Rough figures, taken from calculations and perturbed at random

| Formula | Case | Method | E_C − ε(+2/+1) [eV] |
|---|---|---|---|
| rhombohedral LaAlO3 | complex of Mg substituting for Al and one F atom in place of a host O atom at nearest-neighbour separation | approximate HSE06 | 5.37 |